barium orthotitanate (001) surface [I4/mmm] by ML-DFT (PBEsol) -> ionization energy 3.25 eV
Sr3Ca2Si20Ni30 [Pnma] by ML-r2SCAN meta-GGA -> bulk modulus K 144 GPa
intermetallic SrIr [R-3m] by ML-r²SCAN+rVV10 -> estimated energy gap 0.00 eV
interface of β-(InxGa1−x)2O3 (x = 0.25) with β-Al1.25In0.5Ga0.25O3 grown on β-Al0.75In0.25GaO3(010) by an ML model of a dielectric-dependent hybrid + spin-orbit coupling (remark: this method failed a lab check) -> CBO (β-Al1.25In0.5Ga0.25O3 relative to β-In0.5Ga1.5O3) 0.91 eV
1L GaTe contacted by Pb(111) by ML-r²SCAN+rVV10 -> work of separation without relaxation 0.33 J m⁻²
barium niobium zinc oxide BaNb4ZnO12 [Pmma] by ML-r²SCAN+U+rVV10 -> estimated energy gap 2.36 eV
sulphur difluoride [Pnma] by ML-r²SCAN+rVV10 -> hole mass 2.63 m_e
SnNa2As2Se6 [P-3] by ML-r²SCAN and r²SCAN+rVV10 -> electronic contribution to the dielectric constant 7.62
intermetallic Nb2CoMn3 [P63/mmc] by ML-r2SCAN meta-GGA -> formation energy per atom -0.07 eV atom⁻¹
Pd12CuBi3 [P4/mmm] by ML-r2SCAN meta-GGA -> estimated energy gap 0.00 eV
copper iron gallium oxide Cu2FeGa3O7 [R3m], (11-20) surface by ML-r²SCAN+U -> surface energy 1.21 J m⁻²
amorphous Hf93Co7 oxide by ML-r²SCAN+rVV10 (remark: a learned potential made the glass) -> elastic modulus (E) 149 GPa
technetium aluminum silicide TcAlSi [I4mm] by ML-r²SCAN+rVV10, without spin-orbit coupling, over all directions -> effective mass of electrons 0.59 m_e
Zr2K2IClO12 [P312] by ML-r²SCAN+U -> estimated energy gap 3.01 eV
strontium protactinium oxide SrPa2O6 [C2/m] by ML-r2SCAN meta-GGA -> bulk modulus K 129 GPa
amorphous 49.4HfO2·23.5Al2O3·27.2SiO2 by ML-r²SCAN+rVV10 (remark: a learned potential made the glass) -> volumetric mass density 5.76 g/cc